orthorhombic scandium niobate in Pnc2, orthorhombic, W substituting for Sc, growth conditions giving the lowest defect formation energy
functional: ML-r2SCAN with HSE06 band edges
remark: further charges may be stable
formation energy with Fermi level at valence band top (charge 0): 1.50 eV

Mg3Al2Si3O12 in Ia-3d, Li on Mg's site, in the growth that favours it most
functional: ML-r2SCAN with HSE06 band edges
remark: further charges may be stable
formation energy with Fermi level at valence band top (charge 0): 1.84 eV

tetragonal Li8N2Te in I4_1md, tetragonal, native Li interstitial, growth conditions giving the lowest defect formation energy
functional: ML-r2SCAN with HSE06 band edges
remark: further charges may be stable
formation energy with Fermi level at valence band top (charge 0): 2.40 eV

tetragonal Ca4Sb2O in I4/mmm, tetragonal, N substituting for O, growth conditions giving the lowest defect formation energy
functional: ML-r2SCAN+rVV10 with HSE06 band edges
remark: further charges may be stable
formation energy with Fermi level at valence band top (charge 0): 0.50 eV

cuspidine (Ca4Si2O7F2), H in an interstitial position, growth conditions giving the lowest defect formation energy
functional: ML-r2SCAN with HSE06 band edges
remark: further charges may be stable
formation energy with Fermi level at valence band top (charge 0): 2.98 eV

cubic ordered In1.5Ga0.5O3 in Ia-3, cubic, Fe substituting for Ga, growth conditions giving the lowest defect formation energy
functional: ML-r2SCAN with HSE06 band edges
remark: further charges may be stable
formation energy with Fermi level at valence band top (charge 0): 0.23 eV

orthorhombic Sr3Ti2O7 in Cmc2_1, orthorhombic, Rh substituting for Ti, growth conditions giving the lowest defect formation energy
functional: ML-r2SCAN with HSE06 band edges
remark: further charges may be stable
formation energy with Fermi level at valence band top (charge 0): 0.22 eV

rhombohedral CuVO3 in R-3, rhombohedral, H in an interstitial position, growth conditions giving the lowest defect formation energy
functional: ML-r2SCAN with HSE06 band edges
remark: further charges may be stable
formation energy with Fermi level at valence band top (charge 0): 1.09 eV

triclinic Fe3Cr12S20 in P-1, triclinic, Fe on the S site, growth conditions giving the lowest defect formation energy
functional: ML-r2SCAN+rVV10 with HSE06 band edges
remark: further charges may be stable
formation energy with Fermi level at valence band top (charge 0): 2.28 eV

hexagonal AgCuAl2O4 in P-6m2, hexagonal, H in an interstitial position, growth conditions giving the lowest defect formation energy
functional: ML-r2SCAN with HSE06 band edges
remark: further charges may be stable
formation energy with Fermi level at valence band top (charge 0): 2.01 eV

hexagonal Ca3Ge4 in P6_3/m, hexagonal, Al substituting for Ge, growth conditions giving the lowest defect formation energy
functional: ML-r2SCAN with HSE06 band edges
remark: further charges may be stable
formation energy with Fermi level at valence band top (charge 0): 0.70 eV

triclinic Ba(AsF6)F in P-1, triclinic, La substituting for Ba, growth conditions giving the lowest defect formation energy
functional: ML-r2SCAN with HSE06 band edges
remark: further charges may be stable
formation energy with Fermi level at valence band top (charge 0): 1.85 eV

monoclinic Al7BN8 in Cm, monoclinic, Mg substituting for Al, growth conditions giving the lowest defect formation energy
functional: ML-r2SCAN with HSE06 band edges
remark: further charges may be stable
formation energy with Fermi level at valence band top (charge 0): 1.84 eV

Ca3SnO in Pm-3m, Cr on Sn's site, in the growth that favours it most
functional: ML-r2SCAN with HSE06 band edges
remark: further charges may be stable
formation energy with Fermi level at valence band top (charge 0): 1.63 eV

BaSr3O4 in Cmmm, F on O's site, in the growth that favours it most
functional: ML-r2SCAN with HSE06 band edges
remark: further charges may be stable
formation energy with Fermi level at valence band top (charge 0): 0.94 eV

orthorhombic SiVO2(SeO3)F in Pbca, orthorhombic, F on the O site, growth conditions giving the lowest defect formation energy
functional: ML-r2SCAN with HSE06 band edges
remark: further charges may be stable
formation energy with Fermi level at valence band top (charge 0): 1.14 eV

YScSe3 in C2/m, Zr on Sc's site, in the growth that favours it most
functional: ML-r2SCAN+rVV10 with HSE06 band edges
remark: further charges may be stable
formation energy with Fermi level at valence band top (charge 0): 0.13 eV

monoclinic antimony phosphate in P2_1/m, monoclinic, Bi substituting for Sb, growth conditions giving the lowest defect formation energy
functional: ML-r2SCAN+rVV10 with HSE06 band edges
remark: further charges may be stable
formation energy with Fermi level at valence band top (charge 0): 0.11 eV

triclinic HfGe3O8 in P-1, triclinic, native O interstitial, growth conditions giving the lowest defect formation energy
functional: ML-r2SCAN with HSE06 band edges
remark: further charges may be stable
formation energy with Fermi level at valence band top (charge 0): 3.81 eV

rhombohedral magnesium titanate in R3c, rhombohedral, H in an interstitial position, growth conditions giving the lowest defect formation energy
functional: ML-r2SCAN with HSE06 band edges
remark: further charges may be stable
formation energy with Fermi level at valence band top (charge 0): 1.97 eV

monoclinic Na4P2Se7 in C2/c, monoclinic, O substituting for Se, growth conditions giving the lowest defect formation energy
functional: ML-r2SCAN with HSE06 band edges
remark: further charges may be stable
formation energy with Fermi level at valence band top (charge 0): 0.32 eV

rhombohedral HgGa4P4S in R3m, rhombohedral, B substituting for S, growth conditions giving the lowest defect formation energy
functional: ML-r2SCAN with HSE06 band edges
remark: further charges may be stable
formation energy with Fermi level at valence band top (charge 0): 2.99 eV

orthorhombic scandium(III) selenide in Fddd, orthorhombic, Nd substituting for Sc, growth conditions giving the lowest defect formation energy
functional: ML-r2SCAN with HSE06 band edges
remark: further charges may be stable
formation energy with Fermi level at valence band top (charge 0): 0.69 eV

orthorhombic Nd2W3Se12 in Pbcn, orthorhombic, P substituting for Se, growth conditions giving the lowest defect formation energy
functional: ML-r2SCAN with HSE06 band edges
remark: further charges may be stable
formation energy with Fermi level at valence band top (charge 0): 1.77 eV

Ga2O3 in C2/m, Hf on Ga's site, in the growth that favours it most
functional: ML-r2SCAN with HSE06 band edges
remark: further charges may be stable
formation energy with Fermi level at valence band top (charge 0): 1.20 eV

orthorhombic Y2MoO6 in P2_12_12_1, orthorhombic, H in an interstitial position, growth conditions giving the lowest defect formation energy
functional: ML-r2SCAN with HSE06 band edges
remark: further charges may be stable
formation energy with Fermi level at valence band top (charge 0): 0.88 eV

orthorhombic Zn5P2O2 in Ima2, orthorhombic, O-site vacancy, growth conditions giving the lowest defect formation energy
functional: ML-r2SCAN+rVV10 with HSE06 band edges
remark: further charges may be stable
formation energy with Fermi level at valence band top (charge 0): 0.94 eV

cubic ordered Ga0.25Al0.75Sb in P-43m, cubic, Y substituting for Ga, growth conditions giving the lowest defect formation energy
functional: ML-r2SCAN+rVV10 with HSE06 band edges
remark: further charges may be stable
formation energy with Fermi level at valence band top (charge 0): 2.18 eV

stannite Ag2CdSnS4, Sr substituting for Ag, growth conditions giving the lowest defect formation energy
functional: ML-r2SCAN+rVV10 with HSE06 band edges
remark: further charges may be stable
formation energy with Fermi level at valence band top (charge 0): 1.67 eV

monoclinic BeCu2 in C2/c, monoclinic, Mg substituting for Cu, growth conditions giving the lowest defect formation energy
functional: ML-r2SCAN with HSE06 band edges
remark: further charges may be stable
formation energy with Fermi level at valence band top (charge 0): 1.75 eV

Y3Au3Sb4 in I-43d, Sb vacancy, in the growth that favours it most
functional: ML-r2SCAN+rVV10 with HSE06 band edges
remark: further charges may be stable
formation energy with Fermi level at valence band top (charge 0): 2.34 eV

hexagonal GaInO3 in P6_3cm, hexagonal, native O interstitial, growth conditions giving the lowest defect formation energy
functional: ML-r2SCAN with HSE06 band edges
remark: further charges may be stable
formation energy with Fermi level at valence band top (charge 0): 3.19 eV